Estimated by a model fitted to DFT

{"formula": "GaN", "case": "S–Ag complex (S_N–Ag_Ga)", "xc": "surrogate HSE06", "remark": "shallow levels aren't counted", "(-/0) level relative to the valence band maximum [eV]": 1.15}
{"formula": "wurtzite AlN", "sg": "P63mc", "case": "Cd on Al's site next to Mg on Al's site", "xc": "estimated HSE06", "remark": "shallow levels aren't counted", "(0/+) level relative to the valence band maximum [eV]": 0.15}
{"formula": "monoclinic HfO2", "sg": "No. 14", "case": "pair made of the vanadium interstitial and a Mg dopant on a Hf site", "xc": "ML-HSE06", "remark": "shallow levels aren't counted", "(0/+) level relative to the valence band maximum [eV]": 3.18}
{"formula": "theta-Al2O3", "sg": "No. 12", "case": "Sr–C complex (Sr_Al–C_Al)", "xc": "surrogate HSE06", "remark": "shallow levels aren't counted", "(+/2+) level relative to the valence band maximum [eV]": 0.43}
{"formula": "3C-SiC", "sg": "No. 216", "case": "Li–Cl complex (Li_i–Cl_C)", "xc": "ML-HSE06", "remark": "shallow levels aren't counted", "(0/2+) level relative to the valence band maximum [eV]": 2.05}